Machine-learning estimates, not calculations

We ran ML-HSE06 on gallium-site zirconium adjacent to oxygen-site arsenic in beta-gallium oxide (C2/m, no. 12) (remark: shallow levels aren't counted) and found that its (2+/+) double donor level above the valence band is 2.1 eV. When hafnium-site zirconium adjacent to oxygen-site phosphorus in o-hafnium oxide (Pca2₁, no. 29) is calculated with ML-estimated HSE06 (remark: shallow levels aren't counted), the (5+/3+) transition level above the valence band is 2.01 eV.